All values below are estimates from a machine-learned model of what the named method would give, not calculations or measurements. Some random noise has been added.

For interstitial Ru next to interstitial Zr in zinc-blende SiGe (F-43m, an ordered alloy), the binding energy Eb for neutral pair from neutral constituents (isolated defects minus complex) expected from ML-estimated HSE06 is 1.20 eV.
The ML-estimated HSE06 data give the interstitial detachment energy (cost of moving the added interstitial far from the cluster, all species neutral) for the cobalt interstitial attached to a vacancy decorated with three B on adjacent substitutional sites in α-germanium as about 3.1 eV.
For the Be_Ge–W_i complex in α-Ge, we find the ML-estimated HSE06 binding energy (positive if they attract) (between neutral defects) to be 2.1 eV.
In the case of the dopant-decorated vacancy Al3V in diamond-cubic Ge (Fd-3m) after capturing an extra platinum atom between lattice sites (remark: all defects neutral), the binding energy of the added interstitial from ML-estimated HSE06 is about 4.44 eV.
Modelling the complex formed when nickel at an interstitial site joins a vacancy with one Sb on neighbouring lattice sites in diamond cubic Si (remark: all defects neutral) with ML-estimated HSE06, one finds that the stepwise interstitial binding energy is about 3.64 eV.
According to ML-estimated HSE06, the binding energy (positive if they attract) (between neutral defects) for interstitial B next to interstitial S in diamond-cubic Ge (Fd-3m) equals about 1.4 eV.
Question: For the tungsten interstitial held at a complex of one vacancy and four Sn on adjoining lattice sites in Ge (remark: all defects neutral), what is the interstitial-to-cluster binding energy in ML-estimated HSE06? Answer: about 2.0 eV.
For a cadmium–indium defect pair (Cd$_{Si}$–In$_{Ge}$) in zinc blende Si$_{0.5}$Ge$_{0.5}$ (F$\bar{4}$3m, no. 216, modeled as an ordered alloy), the association energy for neutral defects (isolated defects minus complex) at the ML-estimated HSE06 level of theory is 0.4 eV.
Using ML-estimated HSE06, we find that the pair binding energy (neutral pair from neutral constituents, isolated defects minus complex) for the zirconium-gold pair (Zr_i–Au_Ge) in diamond-cubic Ge (Fd-3m, no. 227) is 2.0 eV.
Checked the ML-estimated HSE06 binding energy (positive if they attract) (between neutral defects) for the (Scᵢ + O_Si) complex in zinc-blende Si₀.₅Ge₀.₅ (an ordered alloy) and got 2.9 eV.
With exchange and correlation described by ML-estimated HSE06, the interstitial trapping energy (energy before capture minus energy after, neutral charge states throughout) for the Te2V cluster in Si-I with interstitial tungsten attached is 2.4 eV.
System: a vacancy whose nearest neighbours include one B and two Zn in diamond cubic Si (Fd-3m); functional: ML-estimated HSE06; overall cluster binding energy (all species neutral, positive when more stable than the fully separated parts): 4.36 eV.
ML-estimated HSE06 puts the binding energy (positive if they attract) (between neutral defects) for Al on Ge's site next to Zr on Si's site in zinc-blende SiGe (F-43m, an ordered alloy) at about 0.3 eV.
Evaluating the full dissociation energy (cost of separating the cluster into a vacancy and individual dopants, all neutral) for the BeN3V cluster in silicon (Si) with ML-estimated HSE06 gives 8.93 eV.
Q: What is the ML-estimated HSE06 binding energy for neutral defects (isolated defects minus complex) for interstitial Al next to interstitial Pd in diamond cubic Si (Fd-3m)? A: 0.9 eV.
Property: binding energy for neutral pair from neutral constituents (positive means attraction); system: a pair made of Si-site W and Ge-site Pt (W_Si–Pt_Ge) in zinc-blende Si0.5Ge0.5 (modeled as an ordered alloy); ML-estimated HSE06 value: about 0.57 eV.
